Sr2LaMoO6 (No. 14) | ML-r2SCAN+U | mean electron mass: 1.25 m_e
Rb2TaSF5 (No. 107) | ML-r2SCAN+rVV10 | mean electron mass: 11.1 m_e
Cs10FeB2PdO10 (No. 2) | ML-r2SCAN+rVV10 | mean electron mass: 6.6 m_e
Rb3IrO5 (No. 63) | ML-r2SCAN meta-GGA | mean electron mass: 9.2 m_e
Rb3KBr4 (Pmma) | ML-r2SCAN+rVV10 | mean electron mass: 0.38 m_e
C24H24N10O2Pd (P-1) | ML-r2SCAN+rVV10 | mean electron mass: 8.3 m_e
NaTl3Nb4O9(AsO4)2 (No. 40) | ML-r2SCAN meta-GGA | mean electron mass: 1.33 m_e
K3NaSc3PaAgTe9 (Cmcm) | ML-r2SCAN meta-GGA | mean electron mass: 2.43 m_e